Every entry in this file is a machine-learned estimate of what the listed functional would return, not a calculated or measured result. Some random noise has been added.

According to surrogate hybrid DFT (HSE06), the total complex binding energy (summed formation energies of the neutral constituents minus that of the neutral cluster) for a vacant site bordered by three Si and one N in substitutional positions in germanium equals about 1.27 eV.
The surrogate hybrid DFT (HSE06) functional places the binding energy (positive if they attract) (between neutral defects) for a Zr–P defect pair (Zr<sub>i</sub>–P<sub>N</sub>) in h-BN (P6<sub>3</sub>/mmc) at 1.3 eV.
The segregation energy (best interface site versus semiconductor bulk, negative values favour pile-up) that surrogate DFT (r2SCAN) assigns to the Li (bcc)/Ge(111) heterointerface hosting one tungsten atom in an interstitial position (remark: an idealized interface) is -2.0 eV.
The surrogate hybrid DFT (HSE06) functional places the pair binding energy (> 0 is attractive) for neutral pair from neutral constituents for a pair made of an O vacancy defect and interstitial C in cubic scandia (Ia-3, cubic) at 4.6 eV.
For a single scandium interstitial sitting between the Sb film and the Si(001) surface (remark: an idealized interface), the surrogate DFT (r2SCAN) segregation energy per dopant atom is about -1.8 eV.
Going by surrogate DFT (r2SCAN), the relaxed film-substrate work of separation for an overlayer of Ru(0001) on TiO2(110) (rutile type) with nitrogen at 9.1 atoms per nm² at the buried interface (remark: not checked against measurements) should be 0.1 J m⁻².
The surrogate r2SCAN+rVV10 prediction for the interfacial work of separation of the interface between W(110) and TaN-ended ε-Fe2N-structured Ta2N(10-11) containing 2.1 atoms/nm² of titanium (remark: this method has passed no lab check, and failed one on pairs that react) is about 4.2 J m⁻².
[surrogate hybrid DFT (HSE06)] The binding energy of the complex (neutral pair from neutral constituents, positive = bound) for a complex of a F atom occupying an O lattice site and a Zn atom occupying a Hf lattice site in monoclinic ordered Hf0.5Zr0.5O2 (Pc, chemically ordered alloy) is about 5.3 eV.
Applied to the vacancy-antimony pair (V(Ge)–Sb(Si)) in zinc blende Si₀.₅Ge₀.₅ (F4̄3m, #216, compositionally ordered alloy), surrogate hybrid DFT (HSE06) gives the binding energy (positive if they attract) (between neutral defects) as about 1.93 eV.
For the work of separation (relaxed, with the impurity staying on whichever surface gives the lower energy) for an overlayer of Ir(111) on fluorite-structured CeO2(111) with 9.0 atoms of carbon per square nanometre at the buried interface (remark: this method failed a lab check: a work of adhesion's change between two substrates), the surrogate r2SCAN+rVV10 value is 1.6 J m⁻².
For reference, the surrogate DFT (r2SCAN) segregation energy (dopant energy at the best interface site minus that inside the semiconductor) for an interstitial zirconium atom at the interface between Cr3Si and Si(001) (remark: an idealized interface) is -2.40 eV.
For a system consisting of an interstitial zirconium atom held at a single P3V defect in elemental silicon-I, the surrogate hybrid DFT (HSE06) capture energy (drop in energy on adding one neutral interstitial to the neutral cluster) is 3.18 eV.
In the surrogate hybrid DFT (HSE06) description of an aluminum–strontium defect pair (Al_i–Sr_B) in BN (F-43m, cubic), the association energy (neutral defects, energy released on pairing) is 5.57 eV.
Going by surrogate DFT (r2SCAN), the relaxed work of adhesion for Sn(100) on Co-ended FeSi-structured CoSi(111) with titanium at an areal density of 8.3 nm^-2 between them (remark: not checked against measurements) should be 2.39 J m⁻².
The surrogate DFT (r2SCAN) prediction for the interfacial dopant segregation energy of chromium at an interstitial site at the junction of TaB2 and Si(001) (remark: an idealized interface) is about -2.3 eV.
